Machine-learning estimates for real and hypothetical materials (not calculations).

When a C substitutional on Se (CSe) in monoclinic Ba2P2Se6 (space group P2_1/c, monoclinic) (under the most favorable growth conditions for the defect) is calculated with ML-r²SCAN+rVV10 with HSE06 band edges (remark: further charges may be stable), the formation energy with Fermi level in mid gap is 3.76 eV.

We ran ML-HSE06 on C on Sb's site in GaAlSb2 (space group R3m) (remark: further charges may be stable) and found that its transition level above valence band (0/-1) is 0.03 eV.

When monoclinic CaHg2Cd2O5HCl (space group C2/m, monoclinic) is calculated with ML-HSE06, the predicted band gap is 2.61 eV.

When monoclinic titanium hafnium nitride Ti5HfN6 (space group C2/m, monoclinic) is calculated with ML-r2SCAN, the plasma energy in r2SCAN is 6.92 eV.

We ran ML-r2SCAN on AgPd2S3 (space group P-3m1) and found that its bulk modulus is 66 GPa.

We ran ML-r²SCAN with HSE06 band edges on the VP4/CdS(0001) interface (remark: this method failed a lab check) and found that its electron barrier is 0.37 eV.

We ran an ML model of the study of adsorption in HSE06+D4 (starting from r²SCAN+rVV10's structures) on the (100) surface of MgHg2Se3 (space group Cmc21) and found that its adsorption energy of S by HSE06+D4 is 0.97 eV.

When interstitial Ag (Ag_i) in rhombohedral calcium zinc zirconium oxide CaZnZr2O6 (space group R3, rhombohedral) is calculated with an ML model of the study of a defect (r²SCAN, against HSE06's band edges, with one trapped carrier's self-interaction removed) (remark: further charges may be stable), the defect's formation energy in mid-gap, under the growth that favours it is 3.30 eV.